Estimates, from a fitted model

The ML-estimated lattice constant a of SrMg2Ge2 (I4/mmm) is 0.466 nm (room temperature).